Machine-learning estimates, not calculations

Cmcm V2B3(111) on top of Pnma SrCaSi(001) was studied in ML-estimated r²SCAN+rVV10 (remark: this method failed a lab check: work of separation), where its work of separation equals 1.9 J/m². Fm-3m Th(111) on top of Fddd TiSi2(010) was studied in ML-estimated r²SCAN+rVV10, where its work of separation equals 2.7 J/m². I4/mmm TaNi2(112) on Cmcm Pd3S(111) was studied in ML-estimated r²SCAN+rVV10, where its work of separation equals 4.7 J/m². Within ML-estimated r²SCAN+rVV10, Cmcm NbB(111) on top of Pnma Pt2Ge3(100) is found to have a work of separation of 3.4 J/m². Fm-3m Cu(111) on top of P63/mmc Co(10-11) was studied in ML-estimated r²SCAN+rVV10, where its work of separation equals 4 J/m². Pc Ag2ZnSiS4(010) on Pnma YCuS2(100) was studied in ML-estimated r²SCAN+rVV10, where its work of separation equals 0.8 J/m². P-3m1 CaMg2N2(0001) on top of P-62m CaAgAs(10-10) was studied in ML-estimated r²SCAN+rVV10, where its work of separation equals 1.1 J/m². Al(111) on TaN-ended TaN(10−11) (tungsten carbide structure) was studied in ML-estimated r²SCAN+rVV10 (remark: this method has passed no lab check, and failed one on pairs that react), where its work of separation equals 2.9 J/m². Pm-3m PrMg(100) on Fm-3m NdTe(100) was studied in ML-estimated r²SCAN+rVV10, where its work of separation equals 1.3 J/m². I41md TaP(101) on top of P63/mmc NiSb(10-10) was studied in ML-estimated r²SCAN+rVV10, where its work of separation equals 1.6 J/m². Within ML-estimated r²SCAN+rVV10, Bi(0001) on CuAl2-type Ta2Si(112) (remark: this method has passed no lab check, and failed one on pairs that react) is found to have a work of separation of 1.3 J/m². Within ML-estimated r²SCAN+rVV10, Pm-3m Pd3Sn(110) on top of P4/nmm LaSF(001) (remark: this method failed a lab check: work of separation) is found to have a work of separation of 1.6 J/m². I-4 ZnIn2Se4(100) on top of Fd-3m Si(100) was studied in ML-estimated r²SCAN+rVV10, where its work of separation equals 1.4 J/m². Within ML-estimated r²SCAN+rVV10, P4/mmm FePt(101) on P6322 BaAl2O4(10-10) (remark: this method failed a lab check: work of separation) is found to have a work of separation of 1.3 J/m². Within ML-estimated r²SCAN+rVV10, P6/mmm ScB2(10-11) on top of Fd-3m ZrMo2(111) is found to have a work of separation of 4.5 J/m². Within ML-estimated r²SCAN+rVV10, Pm-3m PrHg(110) on P43212 Cu2S(100) (remark: this method failed a lab check: work of separation) is found to have a work of separation of 1.8 J/m².